Machine-learning estimates for possibly hypothetical materials (not simulated directly).

crystal; space group; system; functional; remark; result
Li6V3Ag3Te8S4 (20-1); C2/m; from the bulk band edges; ML-hybrid DFT (HSE06); -; electron affinity χ 4.2 eV
Cu2Pd2Ag; Immm; -; ML-DFT (r2SCAN); -; reflectance at a wavelength of 633 nm 62 %
Mg4Te3Se; Pm-3m; Mg interstitial (Mg_i), at the allowed chemical potentials that minimize its formation energy; ML-r2SCAN+rVV10 with HSE06 band edges; further charges may be stable; E_f(q = 0, EF = E_VBM) 2.3 eV
BaLaCuRuO6; P1; calculated at 300 K; ML-DFT (r2SCAN); -; τ_median of heat-conducting phonons 7 ps